This document contains no calculations or measurements, only machine-learned estimates of what each named method would give. Some random noise has been added.

The surrogate HSE06 functional places the trap binding energy (last interstitial only, all species neutral, positive if trapped) for an extra Au atom between lattice sites trapped by a monovacancy with four Sb substituted in its first shell in silicon at about 2.7 eV.
Within the surrogate HSE06 approximation, the binding energy of the added interstitial for the defect in Ge made by adding one Zr atom in an interstitial position to a vacancy decorated with four Te on adjacent substitutional sites (remark: all defects neutral) takes the value about 1.75 eV.
Surrogate HSE06 | one N atom in an interstitial position in the first coordination shell of an extra Ru atom between lattice sites in Ge | pair binding energy (energy of the isolated neutral defects minus that of the neutral pair) | 1.7 eV
Property: pair stabilization energy (energy saved by combining two neutral defects into a neutral complex); system: the first-neighbour pair formed by an extra Zn atom between lattice sites and F occupying one Si site in SiGe, ordered as zinc blende (the real alloy is random); surrogate HSE06 value: 3.3 eV.
Next is an extra Zn atom between lattice sites attached to a single Mg2V defect in Ge (Fd-3m), where surrogate HSE06 puts the capture energy (drop in energy on adding one neutral interstitial to the neutral cluster) at 2.4 eV.
Our surrogate r2SCAN estimate of the relaxed separation work (lower of the values for leaving the impurity on the film or on the substrate) for Au(111) in contact with Mo-ended A15-type Mo3Si(001) across an interface containing O at an areal density of 11.2 nm^-2 (remark: not checked against measurements) is 0.3 J/m2.
For reference, the surrogate HSE06 binding energy (cost of moving the two defects far apart, all species neutral) for an extra Sc atom between lattice sites immediately neighbouring the Zn interstitial in silicon is 0.6 eV.
At the surrogate HSE06 level, the neutral complex binding energy for zinc-blende CdTe with an extra Co atom between lattice sites sitting right next to Au on the Cd sublattice is 1.9 eV.
Method: surrogate HSE06; property: binding energy (neutral pair relative to its separate neutral parts, positive if bound); structure: the Ru_i defect directly beside the Cu interstitial in α-Al2O3; value: -0.3 eV.
For a system consisting of Sb occupying one C site directly beside a single Y atom replacing Si in SiC (P63mc), the surrogate HSE06 neutral complex binding energy is 2.30 eV.
The surrogate HSE06 functional places the pair stabilization energy (energy saved by combining two neutral defects into a neutral complex) for the first-neighbour pair formed by an interstitial Ru atom and substitutional La on the Al site in AlAs at 0.58 eV.
The surrogate HSE06 functional places the binding energy (cost of moving the two defects far apart, all species neutral) for the nearest-neighbour pair of the V_B defect and Sb at a site normally held by B in bulk hexagonal BN at 6.2 eV.
Note on the Be_Si substitutional defect at the interface of Si(001) with an overlayer of amorphous ScTaO4 (remark: an idealized interface; a learned potential made the glass): segregation energy (final minus initial energy as the dopant leaves the semiconductor interior for the best interface site) with surrogate r2SCAN is about -1.0 eV.
